Approximate values from a learned model for known or invented materials.

## As4SiSe8(100) slab (No. 216)
ML-r2SCAN+rVV10 results
ionization energy: 5.21 eV

## Fr5InSe4(011) slab (No. 14)
ML-r2SCAN+rVV10 results
ionization energy: 3.13 eV